K3Ta2O [Pbam] by ML-r²SCAN+rVV10 → average speed of sound 1.80 km/s
orthorhombic Y2SiB3Te4Pt [Imm2] by ML-r²SCAN+rVV10 → average speed of sound 2.76 km/s
tetragonal Ga3MgTi8 [P4/mmm] by ML-r2SCAN → average speed of sound 3.59 km/s
monoclinic Pd3Te4 [C2/m] by ML-r2SCAN → average speed of sound 1.87 km/s